Estimates for ideal, clean interfaces

ML-predicted r²SCAN+rVV10 run on PrPt2(110) [Fd-3m]/praseodymium scandate (100) [Pnma] (remark: this method failed a lab check: work of separation) finished: work of separation = 1.76 J/m^2
ML-predicted r²SCAN+rVV10 run on Pm-3n Nb3Au(100) on R-3m MoB2(10-11) finished: work of separation = 4.53 J/m^2
ML-predicted r²SCAN+rVV10 run on aluminum(111)/B-terminated aluminium diboride-structured magnesium diboride (0001) (remark: this method has passed no lab check, and failed one on pairs that react) finished: work of separation = 3.74 J/m^2
ML-predicted r²SCAN+rVV10 run on P63/mmc Pt2B(0001) on Fm-3m BaTe(100) (remark: this method failed a lab check: work of separation) finished: work of separation = 1.45 J/m^2
ML-predicted r²SCAN+rVV10 run on ditantalum boride (101) [I4/mcm]/SmRh(100) [Pm-3m] finished: work of separation = 4.68 J/m^2
ML-predicted r²SCAN+rVV10 run on P63/mmc Ti2AlC(0001) on Pm-3m LaZn(110) finished: work of separation = 2.84 J/m^2
ML-predicted r²SCAN+rVV10 run on NdPt2(110) [Fd-3m]/Pd7Se2(001) [P21/c] finished: work of separation = 2.95 J/m^2
ML-predicted r²SCAN+rVV10 run on Pm-3m TiIr3(100) on Cmcm InPO4(001) (remark: this method failed a lab check: work of separation) finished: work of separation = 2.47 J/m^2
ML-predicted r²SCAN+rVV10 run on zirconium nitride (100) [Fm-3m]/rubidium auride (110) [Pm-3m] (remark: this method failed a lab check: work of separation) finished: work of separation = 0.85 J/m^2
ML-predicted r²SCAN+rVV10 run on zirconium disilicide (010) [Cmcm]/dicobalt silicide (001) [Pnma] finished: work of separation = 4.57 J/m^2
ML-predicted r²SCAN+rVV10 run on diniobium carbide (201) [Pnma]/dysprosium(0001) [P63/mmc] finished: work of separation = 3.51 J/m^2
ML-predicted r²SCAN+rVV10 run on Pm-3m HoTl(111) on P6/mmm VB2(10-11) finished: work of separation = 2.47 J/m^2
ML-predicted r²SCAN+rVV10 run on P4/mbm Mo3B2(100) on P213 CoSi(100) finished: work of separation = 4.4 J/m^2
ML-predicted r²SCAN+rVV10 run on chromium(110)/Sn-terminated orthorhombic perovskite-structured calcium stannate (010) (remark: this method failed a lab check: a work of adhesion's change between two substrates) finished: work of separation = 3.35 J/m^2
ML-predicted r²SCAN+rVV10 run on NdZn(111) [Pm-3m]/chromium dioxide (101) [P42/mnm] finished: work of separation = 3.72 J/m^2
ML-predicted r²SCAN+rVV10 run on Fm-3m Co2MnGa(110) on I4/mmm Bi2O2Se(103) (remark: this method failed a lab check: work of separation) finished: work of separation = 1.49 J/m^2
ML-predicted r²SCAN+rVV10 run on I4/mmm In(101) on Pm-3m BaMoO3(100) finished: work of separation = 1.16 J/m^2
ML-predicted r²SCAN+rVV10 run on P213 PtAl(110) on R-3c AlF3(10-14) (remark: this method failed a lab check: work of separation) finished: work of separation = 1.29 J/m^2
ML-predicted r²SCAN+rVV10 run on tungsten diboride (0001) [P63/mmc]/YNi2(111) [Fd-3m] finished: work of separation = 4.59 J/m^2
ML-predicted r²SCAN+rVV10 run on potassium chloride (100) [Fm-3m]/Cu2HgSiTe4(110) [I-42m] finished: work of separation = 0.27 J/m^2
ML-predicted r²SCAN+rVV10 run on thulium oxysulfide (01-11) [P-3m1]/XeIF7(001) [I4/m] finished: work of separation = 0.47 J/m^2
ML-predicted r²SCAN+rVV10 run on YCu5(0001) [P6/mmm]/MgPd(110) [Pm-3m] finished: work of separation = 2.76 J/m^2
ML-predicted r²SCAN+rVV10 run on CoPt(101) [P4/mmm]/aluminum tetraoxycarbide (110) [Cmc21] (remark: this method failed a lab check: work of separation) finished: work of separation = 0.93 J/m^2
ML-predicted r²SCAN+rVV10 run on niobium diantimonide (10-1) [C2/m]/SrPd2(111) [Fd-3m] finished: work of separation = 1.83 J/m^2
ML-predicted r²SCAN+rVV10 run on VRh3(110) [Pm-3m]/YPt2(110) [Fd-3m] finished: work of separation = 4.71 J/m^2
ML-predicted r²SCAN+rVV10 run on P212121 BaSiO3(001) on R-3c GaF3(11-20) finished: work of separation = 0.89 J/m^2
ML-predicted r²SCAN+rVV10 run on copper(II) sulfide (0001) [P63/mmc]/YGa2(0001) [P6/mmm] finished: work of separation = 4.32 J/m^2
ML-predicted r²SCAN+rVV10 run on YIr2(100) [Fd-3m]/strontium cyanamide (01-12) [R-3m] (remark: this method failed a lab check: work of separation) finished: work of separation = 1.37 J/m^2
ML-predicted r²SCAN+rVV10 run on molybdenum monocarbide (10-10) [P-6m2]/Gd2BiO2(103) [I4/mmm] finished: work of separation = 1.89 J/m^2
ML-predicted r²SCAN+rVV10 run on scandium(0001)/CuAl2-structured ditungsten boride (101) (remark: this method has passed no lab check, and failed one on pairs that react) finished: work of separation = 4.54 J/m^2
ML-predicted r²SCAN+rVV10 run on dysprosium(0001) [P63/mmc]/PrMg(110) [Pm-3m] finished: work of separation = 1.97 J/m^2
ML-predicted r²SCAN+rVV10 run on dirhodium phosphide (111) [Fm-3m]/niobium digermanide (0001) [P6222] finished: work of separation = 3.06 J/m^2